Surrogate-model predictions for possibly hypothetical materials.

Calculations on Cl3H11N2O3Sn9 [P-1] with ML-r²SCAN + spin-orbit coupling yield a conduction band spin-splitting energy of 0.0 meV.
Calculations on Ca6Mg5Sb10Sr4 [Pca2_1] with ML-r²SCAN + spin-orbit coupling yield a conduction band spin-splitting energy of 0.0 meV.
Calculations on Bi2O5Zr [R-3m] with ML-r²SCAN + spin-orbit coupling yield a conduction band spin-splitting energy of 0.0 meV.
With ML-r²SCAN + spin-orbit coupling, we obtain for Be2BiNa2Sb [P4mm] a conduction band spin-splitting energy of 5.2 meV.
With ML-r²SCAN + spin-orbit coupling, we obtain for Sr3Al2Bi4 [C2/c] a conduction band spin-splitting energy of 0.0 meV.
Calculations on Ca2InS4 [P-1] with ML-r²SCAN + spin-orbit coupling yield a conduction band spin-splitting energy of 0.0 meV.
Calculations on As2Cs2Sn [Ibam] with ML-r²SCAN + spin-orbit coupling yield a conduction band spin-splitting energy of 0.0 meV.
With ML-r²SCAN + spin-orbit coupling, we obtain for CuSeTeY [P-1] a conduction band spin-splitting energy of 0.0 meV.
With ML-r²SCAN + spin-orbit coupling, we obtain for HgSeSn [R3m] a conduction band spin-splitting energy of 10.3 meV.
With ML-r²SCAN + spin-orbit coupling, we obtain for B12ClH8NO5W [P-1] a conduction band spin-splitting energy of 0.0 meV.
With ML-r²SCAN + spin-orbit coupling, we obtain for RbAg2TaS4 [Ama2] a conduction band spin-splitting energy of 18.2 meV.
Calculations on InO12P2STa [Cc] with ML-r²SCAN + spin-orbit coupling yield a conduction band spin-splitting energy of 3.9 meV.
With ML-r²SCAN + spin-orbit coupling, we obtain for BeGaGe2P5 [P-1] a conduction band spin-splitting energy of 0.0 meV.
With ML-r²SCAN + spin-orbit coupling, we obtain for MgAsS3 [C2/m] a conduction band spin-splitting energy of 0.0 meV.
With ML-r²SCAN + spin-orbit coupling, we obtain for C10H18Br2O2 [P-1] a conduction band spin-splitting energy of 0.0 meV.
With ML-r²SCAN + spin-orbit coupling, we obtain for AlBr3O9 [P6_3] a conduction band spin-splitting energy of 5.1 meV.